These calculated values have been blurred a little, so none is exact

4H-SiC, pair made of Si-site Ga and Si-site B
functional: approximate hybrid DFT (HSE06)
binding energy of the complex for neutral defects (positive if bound): 0.39 eV

bixbyite In2O3, pair made of In-site Ga and O-site F
functional: approximate hybrid DFT (HSE06)
binding energy of the complex for Fermi level in the middle of the gap (positive if bound): 0.18 eV

diamond-cubic Ge, pair made of In on a lattice site and B on a lattice site
functional: approximate hybrid DFT (HSE06)
binding energy of the complex for (B_Ge–In_Ge)⁻² from B_Ge⁻¹ + In_Ge⁻¹ (positive if bound): -0.05 eV

HfZrO4 (Pc), pair made of Hf-site W and Zr-site Al, an ordered alloy
functional: approximate hybrid DFT (HSE06)
binding energy of the complex for (Al_Zr–W_Hf)⁺² from Al_Zr⁰ + W_Hf⁺² (positive if bound): 0.38 eV

monoclinic HfO2 (P2_1/c), pair made of Hf-site Sc and Hf-site In
functional: approximate hybrid DFT (HSE06)
(-1/-2) double acceptor level above the valence band: 1.18 eV

corundum (Al2O3), pair made of an O vacancy defect and O-site C
functional: approximate hybrid DFT (HSE06)
remark: the host may rearrange around C_O–v_O(+8); C_O–v_O(+8) may not be converged; C_O(+6) may not be converged
binding energy of the complex for Fermi level at the valence band maximum (positive if bound): -3.43 eV

InGaZnO4 (P2/m), pair made of a Zn vacancy defect and Zn-site Al, an ordered alloy
functional: approximate hybrid DFT (HSE06)
remark: the host may rearrange around v_Zn(0)
binding energy of the complex for neutral defects (positive if bound): 2.51 eV